Properties predicted by machine learning for known or invented materials:

When a film of Pnnm CaCl₂(010) on Fm3̄m Rb₂PtCl₆(100) is calculated with ML-r²SCAN+rVV10 (remark: this method failed a lab check), the work of interfacial separation is 0.24 J m-2.

We ran ML-r²SCAN+rVV10 on P-1 Mg2V2O7(001) on P63/mmc MoSe2(0001) (remark: this method failed a lab check) and found that its work of interfacial separation is 0.29 J m-2.

When Y₂RuP₂ (P6₃/mmc) is calculated with ML-r2SCAN, the estimated bandgap energy is 0.00 eV.

We ran ML-r²SCAN with HSE06's shift on a-TiO₂-HfO₂-La₂O₃ (47.9 mol% HfO₂ and 4.2 mol% La₂O₃, balance TiO₂) (remark: a learned potential made the glass; this method failed a lab check) and found that its estimated Tauc gap is 4.26 eV.

We ran ML-r2SCAN on a (201)-oriented LaCu₄In surface (Cmmm) and found that its work function is 3.59 eV.

We ran ML-HSE06 on Ga₆Ge₄O₁₅ (P3) and found that its estimated bandgap energy is 3.93 eV.

We ran ML-r2SCAN on the (111) surface of BaAuGaSe3 (P4/n) and found that its surface energy γ is 0.33 J m-2.

When the (10-17) surface of Na3STa4O12 (R3) is calculated with ML-r2SCAN, the surface energy γ is 0.84 J m-2.

We ran ML-r²SCAN+rVV10 on C₁₀H₁₆Au₂I₄N₄ (P1̄) and found that its bulk modulus is 12.0 GPa.

We ran ML-r2SCAN on Ta₂Pd₂W₃ (R3̄) and found that its bulk modulus is 253 GPa.

When TcSi₂₄N₄₇ (P1) is calculated with ML-HSE06, the estimated bandgap energy is 2.20 eV.

We ran ML-r²SCAN+rVV10 on a-Se₅₄Bi₂₆S₁₃Te₇ (remark: a learned potential made the glass) and found that its Young's modulus E is 19.7 GPa.

We ran ML-r²SCAN+rVV10 on Sc₂SnTe₄ (Pnma) and found that its me* is 0.60 m₀.

We ran an ML model of a dielectric-dependent hybrid + spin-orbit coupling on β-Ga2O3/β-Al1.5Ga0.5O3 on β-Al0.25In0.25Ga1.5O3(−201) (remark: this method failed a lab check) and found that its valence-band edge of β-Ga₂O₃ above that of β-Al₁.₅Ga₀.₅O₃ is 0.35 eV.

When N at the O position in lanthanum(III) selenite (La₂(SeO₃)₃) (Pnma) is calculated with ML-DD-RSH-CAM (remark: further charges may be stable), the (0/-1) level relative to the valence band maximum is 3.00 eV.

We ran ML-r2SCAN on Sc₂AlB₆ (Pbam) and found that its plasma frequency is 3.60 eV.